Estimates, from a fitted model

For each compound: ML-estimated band-gap energy [eV]; ML-estimated heat conductivity [W/(cm K)]
AlO8TaTe2 | 4.1 0.017
GdK3Te3 | 2.3 0.010
CuGeSe2 | 1.3 0.031
Sm1.63Sb0.37YS4Cl | 2.1 0.008
SiW0.06C0.94 | 2.0 0.9
Ho3Fe0.5SiS6.58Te0.42 | 1.7 0.010
ClCo | 2.5 0.039
Y2CoO4 | 3.0 0.038
RbIn0.9Dy0.1S2 | 3.1 0.010
Ga0.95Al0.05N | 3.4 0.48
NaBi0.9Fe0.1O2 | 2.3 0.015
B11H7O22Sr2 | 5.9 0.022
SrReH9 | 3.7 0.022
FMnSrTe | 1.8 0.029
Ag2Bi2Br8Co2S3 | 1.9 0.0041
N2.5P0.5SeS4Cl5 | 2.7 0.013
In0.92Ga0.08As | 0.48 0.10
CdSe0.88Te0.12 | 1.6 0.030
CdMnSe2 (I-42d, no. 122) | 2.4 0.028
FeLiO3Sb (P2_1/c, no. 14) | 1.9 0.022
BNa2S3 | 3.4 0.016
Tl0.9Ga0.91Sn0.09Se2 | 1.8 0.0052
Bi3S6Tm | 1.0 0.0069
MnAl0.4Ga0.6Cl4 (P-42c, no. 112) | 4.5 0.009
As8Cd2GaIn3Sn2 | 0.41 0.048
Ca5O15Ta4 | 4.5 0.018
Ag2Cu2S4Sn | 1.2 0.0055
IrO3Rb2 | 0.54 0.019
Mo3O12Pr2 | 3.6 0.021
RbGdCdTe3 | 2.0 0.0077
F11NiY3 | 6.0 0.026
Cl6PbRb4 | 4.3 0.0047